Estimated by a model fitted to DFT

Calculations on Pm-3m TmMg(100) on C2/m Pt3Si(10-1) with ML-estimated r²SCAN+rVV10 yield a work of separation (WoS) of 4.33 J/m2. Calculations on P63/mmc Mg(10-11) on P63/mmc Ru(0001) with ML-estimated r²SCAN+rVV10 yield a work of separation (WoS) of 2.98 J/m2. With ML-estimated r²SCAN+rVV10, we obtain for Ru(10-10) [P63/mmc] on FeCo(110) [Pm-3m] a work of separation (WoS) of 4.74 J/m2. With ML-estimated r²SCAN+rVV10, we obtain for BaZrN2(001) [P4/nmm] on MgRh2O4(100) [Fd-3m] a work of separation (WoS) of 2.72 J/m2. With ML-estimated r²SCAN+rVV10, we obtain for P6/mmm CoSn(10-10) on P63/mmc Ti2InN(0001) a work of separation (WoS) of 4.38 J/m2. Calculations on NbRu(111) [P4/mmm] on MnAl(001) [P4/mmm] with ML-estimated r²SCAN+rVV10 yield a work of separation (WoS) of 4.42 J/m2. With ML-estimated r²SCAN+rVV10, we obtain for Be(0001) [P63/mmc] on In(110) [I4/mmm] a work of separation (WoS) of 1.43 J/m2. Calculations on F-43m ZnS(111)A on P63/mmc BN(0001) with ML-estimated r²SCAN+rVV10 yield a work of separation (WoS) of 0.28 J/m2. With ML-estimated r²SCAN+rVV10, we obtain for LaZn5(10-10) [P6/mmm] on Ca3Ti2O7(100) [Cmc21] (remark: this method failed a lab check: work of separation) a work of separation (WoS) of 1.13 J/m2. Calculations on CuGaS2(110) [I-42d] on Ca2Nb2O7(110) [Fd-3m] with ML-estimated r²SCAN+rVV10 yield a work of separation (WoS) of 0.7 J/m2. With ML-estimated r²SCAN+rVV10, we obtain for P63/mmc Ti(0001) on P6/mmm BaAg5(10-10) a work of separation (WoS) of 2.79 J/m2. With ML-estimated r²SCAN+rVV10, we obtain for YPd3(100) [Pm-3m] on ScN(100) [Fm-3m] (remark: this method failed a lab check: work of separation) a work of separation (WoS) of 1.96 J/m2. Calculations on P212121 ZnO2H2(101) on Fm-3m SrSe(100) with ML-estimated r²SCAN+rVV10 yield a work of separation (WoS) of 0.51 J/m2. With ML-estimated r²SCAN+rVV10, we obtain for YGe(001) [Cmcm] on Co2Si(001) [Pnma] a work of separation (WoS) of 2.58 J/m2. Calculations on Li2AgSb(100) [F-43m] on SiC2N4(100) [Pn-3m] with ML-estimated r²SCAN+rVV10 yield a work of separation (WoS) of 1.61 J/m2. With ML-estimated r²SCAN+rVV10, we obtain for Zr5Te4(100) [I4/m] on AlAs(100) [F-43m] (remark: this method failed a lab check: work of separation) a work of separation (WoS) of 1.2 J/m2. Calculations on I4/mmm MoSi2(001) on C2/m Nb6C5(021) with ML-estimated r²SCAN+rVV10 yield a work of separation (WoS) of 2.98 J/m2. Calculations on an Os(0001) coating on LaScO3(001) with ML-estimated r²SCAN+rVV10 (remark: this method failed a lab check: a work of adhesion's change between two substrates) yield an interfacial cleavage energy of 1.65 J/m2. With ML-estimated r²SCAN+rVV10, we obtain for a Sn(100) coating on PbF2(111) (remark: this method failed a lab check: a work of adhesion's change between two substrates) an interfacial cleavage energy of 0.44 J/m2. With ML-estimated r²SCAN+rVV10, we obtain for Al(111) [Fm-3m] on LaCu2(10-11) [P6/mmm] a work of separation (WoS) of 2.23 J/m2. With ML-estimated r²SCAN+rVV10, we obtain for Cr3Si(100) [Pm-3n] on BaAu2P4(001) [Fddd] (remark: this method failed a lab check: work of separation) a work of separation (WoS) of 3.27 J/m2. With ML-estimated r²SCAN+rVV10, we obtain for Fm-3m Rb2PtCl6(111) on F-43m BeSe(111)A a work of separation (WoS) of 0.65 J/m2. With ML-estimated r²SCAN+rVV10, we obtain for I4/mcm W5Si3(110) on Fm-3m LaBi(100) a work of separation (WoS) of 1.92 J/m2. With ML-estimated r²SCAN+rVV10, we obtain for La(0001) [P63/mmc] on TiIr3(100) [Pm-3m] a work of separation (WoS) of 4.2 J/m2.